Surrogate-model predictions

YPt3(100) on a Ta3S2(010) substrate by ML-predicted r2SCAN+rVV10 -> separation work 1.44 J/m2
Rh2P(110) on a Ti5Si3(10-11) substrate by ML-predicted r2SCAN+rVV10 -> separation work 3.87 J/m2